Estimates, from a fitted model

ML-estimated band gap [eV]
Ba2SrSeO6, 3.80
Na2Zn5P4, 1.62
NaNdTiSe4, 1.12
SeS0.98O0.02, 2.14
Eu(NaS)2, 2.12
Ce10B2Br15, 1.30
LiO4PSr, 7.70
germanium carbide, 2.58